Estimates, from a fitted model

# ML-estimated bandgap [eV]; ML-estimated formation enthalpy [eV per atom]; ML-estimated tensile modulus [GPa]; ML-estimated static dielectric constant; ML-estimated bulk modulus B [GPa]
Cmc2₁ CaSr₂Sb₂ | 1.46 -1.14 46.6 15 32.3
PbBrCl₀.₈F₀.₂ | 3.84 -1.22 30.2 34 32.5
Tl₃NaBa₂S₅ | 1.91 -1.22 38.6 21 30.9
TlCl3 | 3.41 -0.82 16.0 9 12.9
K0.1Rb1.9I6Pt | 1.31 -0.88 16.0 8.0 14.4
Cu₀.₀₈Ag₀.₉₂I | 2.69 -0.32 17.9 7.2 25.0
Bi₂MgS₄ | 1.22 -0.67 51 40 41.3
NiIn₂Se₂O₂ | 1.22 -1.08 64 15 57
ZrS₃Ag₂ | 1.53 -0.94 49.6 26 55
CuTbBaS₃ | 2.29 -1.95 80 13 58
Cs₁.₇Rb₀.₃MgSn₃Se₈ | 1.96 -0.85 25.1 10 17.4
RbZn₀.₈Ca₁.₂BCl₂O₃ | 6.55 -2.60 38.2 5.6 30.9
Ge₀.₅Te₀.₂Mn₀.₅Se₀.₈ | 1.09 -0.48 48.9 28 39.9
Co₀.₁₅In₀.₈₅P | 1.05 -0.31 89 18 71
Cs₃Sb₂I₈.₇₃Cl₀.₂₇ | 2.00 -0.99 16.6 15 12.3
GeS0.75O0.25 | 1.75 -0.55 46.9 16 31.2